crystal, space group, case, method, remark, result
SrCoIn4, #63, "interchange of one In atom and one Co atom, charge: 0", ML-DFT-r2SCAN, -, total energy change on exchanging the positions of two nearby atoms 1.2 eV
magnesium selenide, #217, -, ML-DFT-r2SCAN, -, clamped-ion permittivity ε∞ computed with the r2SCAN functional 4.0
Ge8H12BaN4O6V2, #14, -, ML-r2SCAN+rVV10, -, average electron effective mass 8 m0
KBaP3O9·3H2O, P-1, -, ML-DFT-r2SCAN, without LO-TO splitting, ω_max(Γ) 3645 cm⁻¹
Si0.73Al0.14P0.13O0.579N0.944 glass, -, -, ML-r2SCAN+rVV10, a learned potential made the glass, E_form -1.7 eV atom⁻¹
HfIn3Cu6Sb2Pt9, #1, (02-1)-oriented surface, ML-DFT-r2SCAN, -, electron work function 4.7 eV
Rb3AsTe3, #15, (010)-oriented surface, ML-DFT-r2SCAN, -, ionization energy 3.8 eV
B20H12CuN2O4, P21/c, -, ML-DFT-HSE06, -, predicted band gap 2.8 eV
64.1SiO2–25.4ZnO–6.1P2O5–4.4Ga2O3 glass (mol%), -, -, ML-r2SCAN with HSE06's shift, a learned potential made the glass; this method failed a lab check, predicted Tauc gap 5.1 eV
Y4GaN5, #10, evaluated at temperature T = 300 K, ML-DFT-r2SCAN, -, monoisotopic lattice thermal conductivity 5 W/mK
monolayer MoSSe (Se side down) on Hf(0001), -, -, ML-r2SCAN+rVV10, -, ideal work of separation (unrelaxed) 2.1 J/m^2
Ca in Cu at 750 K, -, -, ML-DFT-r2SCAN, -, ΔG_seg at grain boundaries -1.3 eV